{"compound": "FrAt2", "space_group": "C2/m", "system": "O on Fr's site, in the growth that favours it most", "method": "ML-r2SCAN with HSE06 band edges", "remark": "further charges may be stable", "formation energy with Fermi level in mid gap [eV]": 1.87}